Estimates from a network trained on simulations for possibly hypothetical materials.

Sc$_2$CrInGaCu$_2$S$_8$ (I$\bar{4}$, #82), copper-on-indium antisite (Cu$_{In}$)
functional: ML-r²SCAN with HSE06 band edges
remark: further charges may be stable
(0/-) charge transition level above the VBM: 0.8 eV